formula  method  remark  electron tunneling barrier [eV]
amorphous Be₀.₅Sc₀.₅O₀.₇₆N₀.₃₃/Si stack  ML-r2SCAN with hybrid band edges  a learned potential made the glass; this method failed a lab check  1.54
amorphous Y₂O₃/Ge stack  ML-r2SCAN with hybrid band edges  a learned potential made the glass; this method failed a lab check  2.40
amorphous Sc0.7Si0.3O1.65 on monolayer WSe2  ML-r2SCAN with hybrid band edges  a learned potential made the glass; this method failed a lab check  1.90
amorphous La₀.₈Y₀.₂O₁.₀₉N₀.₂₇/1L MoS₂ stack  ML-r2SCAN with hybrid band edges  a learned potential made the glass; this method failed a lab check  2.60
amorphous Ca0.8Zr0.2O1.2 on GaN  ML-r2SCAN with hybrid band edges  a learned potential made the glass; this method failed a lab check  1.33
amorphous Ba₀.₇Be₀.₃O/GaN stack  ML-r2SCAN with hybrid band edges  a learned potential made the glass; this method failed a lab check  1.10
amorphous Ho₀.₈Mg₀.₂O₁.₄/SiGe stack  ML-r2SCAN with hybrid band edges  a learned potential made the glass; this method failed a lab check; 4f levels left out  1.99
amorphous Sm₀.₉Dy₀.₁O₁.₀₉B₀.₂₇/GaN stack  ML-r2SCAN with hybrid band edges  a learned potential made the glass; this method failed a lab check; 4f levels left out  1.19
amorphous Ga₀.₆Ta₀.₄O₁.₉/1L MoS₂ stack  ML-r2SCAN with hybrid band edges  a learned potential made the glass; this method failed a lab check  1.29
amorphous Ti1O1.45N0.36 on monolayer MoS2  ML-r2SCAN with hybrid band edges  a learned potential made the glass; this method failed a lab check  0.32
amorphous Sc0.5Si0.5O1.07N0.46 on 4H-SiC  ML-r2SCAN with hybrid band edges  a learned potential made the glass; this method failed a lab check  1.31
amorphous Ga₀.₆Nb₀.₄O₁.₉/GaP stack  ML-r2SCAN with hybrid band edges  a learned potential made the glass; this method failed a lab check  0.47